At the ML-DFT (r2SCAN) level, Ca3PI3 (I4132) shows an electronic contribution to the dielectric constant from r2SCAN of 4.57.
At the ML-r2SCAN with HSE06 band edges level, a Cd_Be center in Cd4Be3Lu2S10 (I-42d) (remark: further charges may be stable) shows a charge-state transition level (+/0) referenced to the VBM of 0.17 eV.